Machine-learning estimates for materials that may not exist

Pm-3m KMgF3(100) on Pm-3m BaZrO3(100) was studied in ML-r²SCAN+rVV10 (remark: this method failed a lab check), where its separation work equals 1.93 J/m^2.
Within ML-r²SCAN+rVV10, the Nb<sub>3</sub>Au(100) [Pm-3n]/AlP(110) [F-43m] interface (remark: this method failed a lab check) is found to have a separation work of 2.68 J/m^2.
Within ML-r²SCAN+rVV10, the Zr<sub>5</sub>Al<sub>3</sub>C(0001) [P6<sub>3</sub>/mcm]/YMg(110) [Pm-3m] interface (remark: this method failed a lab check) is found to have a separation work of 2.62 J/m^2.
the Al<sub>2</sub>O<sub>3</sub>(100) [C2/m]/Sr<sub>4</sub>Sb<sub>2</sub>O(001) [I4/mmm] interface was studied in ML-r²SCAN+rVV10 (remark: this method failed a lab check), where its separation work equals 0.54 J/m^2.
the Ta<sub>3</sub>AlC<sub>2</sub>(0001) [P6<sub>3</sub>/mmc]/KCl(100) [Fm-3m] interface was studied in ML-r²SCAN+rVV10 (remark: this method failed a lab check), where its separation work equals 0.46 J/m^2.
the AgCl(110) [Fm-3m]/LaS(100) [Fm-3m] interface was studied in ML-r²SCAN+rVV10 (remark: this method failed a lab check), where its separation work equals 1.71 J/m^2.
the TiO<sub>2</sub>(112) [I4<sub>1</sub>/amd]/Zr<sub>3</sub>GeO<sub>8</sub>(101) [I-42m] interface was studied in ML-r²SCAN+rVV10 (remark: this method failed a lab check), where its separation work equals 1.56 J/m^2.
the AlGaAs<sub>2</sub>(001) [P-4m2] [zincblende (100)]/HfS<sub>3</sub>(001) [P2<sub>1</sub>/m] interface was studied in ML-r²SCAN+rVV10 (remark: this method failed a lab check), where its separation work equals 0.31 J/m^2.
the AlSb(110) [F-43m]/MnSe(100) [Fm-3m] interface was studied in ML-r²SCAN+rVV10 (remark: this method failed a lab check), where its separation work equals 0.48 J/m^2.
Within ML-r²SCAN+rVV10, Pnma Sb2S3(100) on F-43m AlSb(110) (remark: this method failed a lab check) is found to have a separation work of 0.39 J/m^2.
the FePt(100) [P4/mmm]/MgAl<sub>2</sub>C<sub>2</sub>(0001) [P-3m1] interface was studied in ML-r²SCAN+rVV10 (remark: this method failed a lab check), where its separation work equals 2.50 J/m^2.
Within ML-r²SCAN+rVV10, the ZrTe<sub>2</sub>(0001) [P-3m1]/CdBr<sub>2</sub>(0001) [P6<sub>3</sub>mc] [4H polytype] interface (remark: this method failed a lab check) is found to have a separation work of 0.22 J/m^2.
the NbGe<sub>2</sub>(10-11) [P6<sub>2</sub>22]/BeO(10-10) [P6<sub>3</sub>mc] interface was studied in ML-r²SCAN+rVV10 (remark: this method failed a lab check), where its separation work equals 0.67 J/m^2.
Within ML-r²SCAN+rVV10, the Ir<sub>3</sub>Si<sub>4</sub>(100) [Pnma]/CaGeN<sub>2</sub>(001) [I-42d] interface (remark: this method failed a lab check) is found to have a separation work of 3.31 J/m^2.
the SnSe(100) [Pnma]/NaCl(100) [Fm-3m] interface was studied in ML-r²SCAN+rVV10 (remark: this method failed a lab check), where its separation work equals 0.27 J/m^2.
the Ba<sub>2</sub>ZrO<sub>4</sub>(001) [I4/mmm]/Ag<sub>3</sub>AsSe<sub>3</sub>(11-20) [R3c] interface was studied in ML-r²SCAN+rVV10 (remark: this method failed a lab check), where its separation work equals 0.69 J/m^2.